Estimates, from a fitted model

Columns: ML-estimated refractive index; ML-estimated formation enthalpy [eV per atom]; ML-estimated Debye temperature Θ_D [K]
BeC$_2$S$_2$O$_6$F$_6$ (space group #2) is 1.44 -1.69 257
Sc$_3$Fe$_5$S$_{12}$ is 3.29 -1.15 340
Gd(KO)$_3$ (space group #176) is 1.72 -2.28 290
Gd$_2$CdSi$_3$O$_{10}$ is 1.78 -3.20 432
K$_{1.94}$Cs$_{0.06}$TeOF$_4$ (space group #63) is 1.47 -2.41 227
CuS$_3$O$_{10}$ is 1.61 -1.29 316
SrKF$_3$ is 1.38 -3.69 336
Zn$_{1.002}$Te$_{0.97}$Sb$_{0.0266}$B$_{0.0014}$ is 2.83 -0.58 225
Sc$_{0.99}$Y$_{0.01}$PO$_4$ is 1.84 -3.28 716
K2CoF5 is 1.43 -2.66 301
Lu$_2$Zr$_3$O$_9$ is 2.06 -3.82 505
Mn$_2$GdO$_3$(AsO$_4$) is 2.00 -2.35 402
Y$_3$Mg$_2$Sb$_3$O$_{14}$ is 1.90 -2.80 549
Ag$_{0.47}$Rb$_{0.53}$MgCO$_3$F is 1.59 -2.24 393
Ca$_{0.95}$Dy$_{0.05}$Ti$_{0.95}$In$_{0.05}$SiO$_5$ is 2.00 -3.30 598
CsHoSe$_2$ is 2.35 -1.99 204